## Ba0.5Pb0.5Hf0.25Sn0.75O3/Sr0.5Pb0.5Sn0.75Ti0.25O3 interface grown on Sr0.5Pb0.5Zr0.5Ti0.5O3(001)
an ML model of a dielectric-dependent hybrid + spin-orbit coupling results
remark: this method failed a lab check
hole barrier from the first layer into the second: -0.42 eV

## Ti17Al2VZn3CoIr20 (Cmm2)
ML-r2SCAN results
bulk modulus: 238 GPa

## C18H18ClNO (P-1)
ML-r2SCAN+rVV10 results
hole mass: 9.9 m_e

## ErGaGe (Cmmm)
ML-r2SCAN results
plasma frequency: 4.94 eV

## CaZr4Ru5 (1 1 0) (P4/mmm)
an ML model of the study of adsorption in HSE06 (starting from r2SCAN's structures) results
adsorption energy of CO by HSE06: -2.76 eV

## a-Hf35Al3.9O31.8N29.3
ML-r2SCAN+rVV10 results
remark: a learned potential made the glass
density: 9.60 g/cm³

## PtGa2/AlN (000-1) Schottky junction
ML-r2SCAN results
interface energy: 1.88 J/m²

## a-Si23.7Al21.9O2.7N51.7
ML-r2SCAN results
remark: a learned potential made the glass
static dielectric constant: 9.7

## largely disordered Lu on amorphous ZrO2
ML-r2SCAN results
remark: a learned potential made the glass; this method failed a lab check
effective work function: 3.54 eV

## Mg4ZnGaAg2 (P-31m)
ML-r2SCAN results
shear modulus: 25.0 GPa

## Na2HgNiF8 (P-1)
ML-r2SCAN results
mean electron effective mass: 8.1 m_e

## bilayer CuSbP2Se6 (group 148)
ML-r2SCAN+rVV10 results
remark: this method failed a lab check
work of separation: 0.277 J/m²

## Ca(O2)Br (C2/m)
ML-r2SCAN results
formation energy: -1.56 eV/atom

## amorphous Si38Al32Ta30 oxynitride with 50% N
ML-r2SCAN+rVV10 results
remark: a learned potential made the glass
density: 5.28 g/cm³

## Ba6OF11 (Cm)
ML-r2SCAN+U results
bulk modulus: 57 GPa

## a-TiTeSeS (atomic ratio Ti:Te:Se:S = 32:32:15:21)
ML-r2SCAN+rVV10 results
remark: a learned potential made the glass
density: 4.62 g/cm³